A machine-learned model estimated all of the following values to approximate the stated functional; they are not calculations or measurements. Some random noise has been added.

Note that the ML-r2SCAN+rVV10 relaxed work of separation for Pt(111) in contact with corundum-type Al2O3(11-20) across an interface containing S at a dose of 1.4e15 cm^-2 (remark: this method failed a lab check: a work of adhesion's change between two substrates) is 0.8 J/m2.
The ML-r2SCAN result for the interfacial segregation energy (energy at the preferred interface site, taking the semiconductor interior as zero) of B on a host lattice site located at the Si(110)/TaRh3 boundary (remark: an idealized interface) is about -0.6 eV.
Method: ML-HSE06; property: pair stabilization energy (energy saved by combining two neutral defects into a neutral complex); structure: the 1NN complex of Ni on the Si sublattice with Te occupying one O site in orthorhombic Si2N2O; value: 2.1 eV.
System: an interstitial S atom at the plane of contact between Ca5Ge3 and Ge(001) (remark: an idealized interface); functional: ML-r2SCAN; dopant segregation energy: -4.3 eV.
Within ML-r2SCAN, the segregation energy (best interface site versus semiconductor bulk, negative values favour pile-up) for Be at a site normally held by Ge at the junction of Nb and Ge(111) (remark: an idealized interface) comes to about -0.7 eV.
Within the ML-r2SCAN approximation, the relaxed separation work for the In(101)/Al-ended AlB2(0001) (aluminium diboride structure) interface after the addition of 5.7 atoms of B per square nanometre (remark: not checked against measurements) takes the value about 0.78 J/m².
Property: defect binding energy (pair and separate parts all uncharged, positive means bound); system: an interstitial Al atom and Bi at a site normally held by Si side by side in SiGe, ordered as zinc blende (the real alloy is random); ML-HSE06 value: 0.1 eV.
Method: ML-r2SCAN; property: segregation energy (final minus initial energy as the dopant leaves the semiconductor interior for the best interface site); structure: a single vanadium interstitial at the interface between CoAl and Si(001) (remark: an idealized interface); value: about -1.74 eV.
Question: For a single Ni adatom paired with As at a site normally held by S at nearest-neighbour distance in monolayer WS2, what is the association energy (energy released on pairing, with all species neutral) in ML-HSE06? Answer: 1.96 eV.
In this work, the pair binding energy for a monovacancy with Pd on the Si sublattice as its nearest neighbour in silicon (remark: all defects neutral) at the ML-HSE06 level is 2.78 eV.
The ML-r2SCAN result for the interfacial work of separation of a film of Co(0001) on HfO2(111) (baddeleyite structure) with 6.2 B atoms per square nanometre at the interface (remark: not checked against measurements) is 1.2 J/m2.
The total cluster binding energy obtained with ML-HSE06 for a monovacancy with one Si and three Sn substituted in its first shell in Ge (remark: all defects neutral) is 2.0 eV.
The interfacial work of separation (both surfaces relaxed, impurity retained by the one that binds it more strongly) obtained with ML-r2SCAN for the K(110)/rock salt-type MgO(110) junction incorporating O at an areal density of 10.7 nm^-2 (remark: not checked against measurements) is about 0.1 J/m2.
Entry for the Al3Sc(111)/rhombohedral oxyfluoride-type YOF(0001) interface with 3.5 atoms/nm² of Ti (remark: this method failed a lab check: a work of adhesion's change between two substrates): ML-r2SCAN+rVV10 interfacial work of separation (both surfaces relaxed, impurity retained by the one that binds it more strongly) = 0.85 J/m².
The binding energy (neutral pair relative to its separate neutral parts, positive if bound) obtained with ML-HSE06 for an extra Na atom between lattice sites and an interstitial Zn atom side by side in bixbyite In2O3 is 0.5 eV.
The entry for zinc-blende GaSb with interstitial Li sitting right next to substitutional Br on the Sb site records the ML-HSE06 pairing energy (isolated neutral defects minus neutral pair, positive if bound) as 0.43 eV.
In the case of Bi(0001) on niobium monoxide-type NbO(110) with N at 1.17 monolayer coverage where the two meet (remark: not checked against measurements), the relaxed separation work from ML-r2SCAN is 0.4 J/m².
The interstitial detachment energy (cost of moving the added interstitial far from the cluster, all species neutral) for a single N interstitial added to a complex of one vacancy and three C on adjoining lattice sites in Ge (Fd-3m), according to ML-HSE06, is 3.6 eV.
